Machine-learning estimates.

Mo, dilute solid solution of iron by ML-r²SCAN -> enthalpy of solution from the pure element 0.61 eV
Hf (Im-3m), dilute Fe solute by ML-r²SCAN -> enthalpy of solution from the pure element 0.79 eV
Sn (#229), dilute solid solution of cobalt by ML-r²SCAN -> enthalpy of solution from the pure element 1.22 eV
Ta (#191), dilute solid solution of antimony by ML-r²SCAN -> enthalpy of solution from the pure element -0.57 eV
Cu (#227), dilute solid solution of arsenic by ML-r²SCAN -> enthalpy of solution from the pure element 0.29 eV
Cr (#229), dilute solid solution of molybdenum by ML-r²SCAN -> enthalpy of solution from the pure element 0.59 eV
Sb (Im-3m), dilute Ba solute by ML-r²SCAN -> enthalpy of solution from the pure element -1.60 eV
Te (#225), dilute solid solution of titanium by ML-r²SCAN -> enthalpy of solution from the pure element -1.80 eV